Estimated by a model fitted to DFT

ML-predicted r2SCAN+rVV10 run on film of B2 HoRh(110) on ε-ZnO2H2(001) (remark: this method failed a lab check: work of separation) finished: work of interfacial separation = 2.04 J/m2
ML-predicted r2SCAN+rVV10 run on Fd-3m ZrMo2(110) on P63/mmc V2AlC(0001) finished: work of interfacial separation = 4.54 J/m2